Machine-learning estimates, not calculations

1. Fm-3m Au(110) on Fm-3m KCl(110): ML-estimated r2SCAN+rVV10 (remark: this method failed a lab check: work of separation) work of separation 0.49 J/m²
2. cubic LaPb3(111) on top of orthorhombic YGe3(001): ML-estimated r2SCAN+rVV10 work of separation 1.4 J/m²
3. hexagonal PdTe(10-11) on top of β-Zr2N2S(0001): ML-estimated r2SCAN+rVV10 (remark: this method failed a lab check: work of separation) work of separation 0.73 J/m²
4. I4/mcm Ta2B(211) on Pm-3m Mg3NF3(100): ML-estimated r2SCAN+rVV10 (remark: this method failed a lab check: work of separation) work of separation 1.5 J/m²
5. β′-TaRu(101) on top of orthorhombic Ir2Si(100): ML-estimated r2SCAN+rVV10 work of separation 5.07 J/m²
6. Pt3Sn(111) on WO2(111) (tugarinovite structure): ML-estimated r2SCAN+rVV10 (remark: this method has passed no lab check, and failed one on pairs that react) work of separation 1.83 J/m²
7. Im-3m Nb(100) on P-3m1 BaMg2Bi2(0001): ML-estimated r2SCAN+rVV10 (remark: this method failed a lab check: work of separation) work of separation 1.9 J/m²
8. trigonal SrZn2P2(10-11) on top of δ-UO3(110): ML-estimated r2SCAN+rVV10 work of separation 0.97 J/m²
9. bcc Li(110) on top of rock-salt HoS(100): ML-estimated r2SCAN+rVV10 work of separation 0.96 J/m²
10. rhombohedral ZnPtF6(01-12) on top of orthorhombic perovskite NaMgF3(001): ML-estimated r2SCAN+rVV10 work of separation 0.96 J/m²
11. P-3m1 TiTe2(0001) on I4/mcm Fe2B(101): ML-estimated r2SCAN+rVV10 work of separation 1.19 J/m²
12. Pm-3m YAg(100) on I-42m Cu2CdSnS4(001): ML-estimated r2SCAN+rVV10 (remark: this method failed a lab check: work of separation) work of separation 3.15 J/m²